Rough figures, taken from calculations and perturbed at random

Formula	Space group	System	Functional	Remark	Result
4H-SiC	P6_3mc	fluorine in an interstitial position paired with a silicon monovacancy (F_i–V_Si)	approximate HSE06 hybrid DFT	v_Si–F_i can rearrange into a lower defect; v_Si can rearrange into a lower defect	binding energy (positive if they attract) (between neutral defects) 5.57 eV
wurtzite GaN	P63mc	C on N's site next to Mn on Ga's site	approximate HSE06 hybrid DFT	-	binding energy (positive if they attract) (Fermi level at mid-gap) 0.45 eV
α-Al2O3	-	zirconium atom occupying an aluminum lattice site paired with a calcium atom occupying an aluminum lattice site (ZrAl–CaAl)	approximate HSE06 hybrid DFT	-	binding energy (positive if they attract) (Ca_Al(+1) + Zr_Al(+1) → Ca_Al–Zr_Al(+2)) 0.15 eV
α-quartz SiO2	-	lithium in an interstitial position paired with a germanium atom occupying a silicon lattice site (Li_i–Ge_Si)	approximate HSE06 hybrid DFT	-	binding energy (positive if they attract) (Ge_Si(0) + Li_i(+1) → Ge_Si–Li_i(+1)) 0.03 eV
molybdenite (MoS2)	P6_3/mmc	titanium atom occupying a molybdenum lattice site paired with a phosphorus atom occupying a sulfur lattice site (TiMo–PS)	approximate HSE06 hybrid DFT	-	binding energy (positive if they attract) (P_S(-1) + Ti_Mo(0) → P_S–Ti_Mo(-1)) -0.55 eV
beta-Ga2O3	C2/m	N on O's site next to interstitial Ga	approximate HSE06 hybrid DFT	-	binding energy (positive if they attract) (between neutral defects) 2.65 eV
m-ZrO2	-	hafnium atom occupying a zirconium lattice site paired with an aluminum atom occupying a zirconium lattice site (HfZr–AlZr)	approximate HSE06 hybrid DFT	-	binding energy (positive if they attract) (Al_Zr(0) + Hf_Zr(0) → Al_Zr–Hf_Zr(0)) 0.34 eV
monoclinic HfO2	P2_1/c	silicon atom occupying a hafnium lattice site paired with a silicon atom occupying a hafnium lattice site (SiHf–SiHf)	approximate HSE06 hybrid DFT	-	binding energy (positive if they attract) (Si_Hf(0) + Si_Hf(+1) → Si_Hf–Si_Hf(+1)) 0.82 eV